Formula; Symmetry; Case; Functional; Remark; Result
glassy 59TeO2–28.2Nb2O5–12.8TiO2 (mol%); -; -; ML-r²SCAN+rVV10; a learned potential made the glass; formation energy -2.1 eV/atom
KBeCd3AuO6; I-42m; -; ML-r²SCANh; -; formation energy -1.3 eV/atom
CeNi2Zn; P63/mmc; -; ML-DFT-r2SCAN; -; estimated band gap 0.0 eV
monoclinic CaF2O3W; Pm; -; ML-DFT-r2SCAN; without LO-TO splitting; highest zone-center phonon frequency 983 cm-1
glassy Si0.57Al0.26Sr0.17O1.279N0.281; -; -; ML-DFT-r2SCAN; a learned potential made the glass; estimated gap with tail states 3.7 eV
polar orthorhombic hafnia-structured ZrO2(110)/Zr(0001) interface; -; -; ML-r²SCAN+rVV10; this method failed a lab check; work of separation 2.4 J/m²
tetragonal Cd3Te4Zn; I-42m; interstitial Ag (Ag_i); an ML model of the study of a defect (r²SCAN, against HSE06's band edges); further charges may be stable; defect's formation energy in mid-gap, under the growth that favours it 0.9 eV
Ru contact on AlGaN2(000-1); -; -; ML-r²SCAN with HSE06 band edges; this method failed a lab check; electron barrier 2.1 eV
monoclinic C4H8N2O; P21/c; -; ML-HSE06 with spin-orbit coupling where it matters, over all directions; -; mean electron effective mass 3 m_e
tetragonal Ge5TeY8(123); I-4; -; ML-DFT-r2SCAN; -; surface energy 1.1 J/m2
monoclinic F6K3Np; P21/c; -; ML-r²SCAN+U; -; estimated band gap 2.1 eV
ZrCr2 contact on Ga2AsSb(001); -; -; ML-r²SCAN with HSE06 band edges; this method failed a lab check; electron barrier 0.1 eV